Output of a DFT surrogate for real and hypothetical materials (not calculations):

When Sr on Pb's site in SrPbO3 (I4/mcm) is calculated with ML-DFT-HSE06 (remark: further charges may be stable), the E(0/1-) - E_VBM is 0.5 eV.
When a Ba dopant on a Zn site in CuZn2AlS4 (I-42m, No. 121) is calculated with ML-DFT-HSE06 (remark: further charges may be stable), the E(0/1-) - E_VBM is 3.1 eV.
When a Ho dopant on a W site in ordered WSe0.5S1.5 (Pm, No. 6) is calculated with ML-DFT-HSE06 (remark: further charges may be stable; 4f levels left out), the E(0/1-) - E_VBM is 0.1 eV.
When the Cs vacancy in CsK2Ho(VO4)2 (P-3m1, No. 164) is calculated with ML-r2SCAN with HSE06 band edges (remark: further charges may be stable; 4f levels left out), the E(0/1-) - E_VBM is 1.2 eV.
When the Th vacancy in BaTh(PO4)2 (C2/c, No. 15) is calculated with ML-DFT-HSE06 (remark: further charges may be stable), the E(0/1-) - E_VBM is 1.5 eV.
We ran ML-DD-RSH-CAM on a native Zr interstitial in zirconium orthosilicate (Ia-3d, No. 230) (remark: further charges may be stable) and found that its E(0/1-) - E_VBM is 6.9 eV.
We ran ML-r2SCAN+rVV10 with HSE06 band edges on the Bi vacancy in BiV3O6 (P6_3/mcm, No. 193) (remark: further charges may be stable) and found that its E(0/1-) - E_VBM is 0.5 eV.
When the Al vacancy in IrAlTe2 (Ibam, No. 72) is calculated with ML-DFT-HSE06 (remark: further charges may be stable), the E(0/1-) - E_VBM is 0.2 eV.
We ran ML-DFT-HSE06 on Cu on Mg's site in Cu2MgGeTe4 (I-42m) (remark: further charges may be stable) and found that its E(0/1-) - E_VBM is 0.0 eV.
When a Cu-on-Zn antisite in CZGSe (Pmn2_1, No. 31) is calculated with ML-r2SCAN with HSE06 band edges (remark: further charges may be stable), the E(0/1-) - E_VBM is 0.0 eV.
When a native Y interstitial in YSb3S6 (Pmn2_1, No. 31) is calculated with ML-r2SCAN with HSE06 band edges (remark: further charges may be stable), the E(0/1-) - E_VBM is 1.6 eV.
We ran ML-r2SCAN+rVV10 with HSE06 band edges on a C dopant on a Te site in Ag2HgGeTe2S2 (C2, No. 5) (remark: further charges may be stable) and found that its E(0/1-) - E_VBM is 0.3 eV.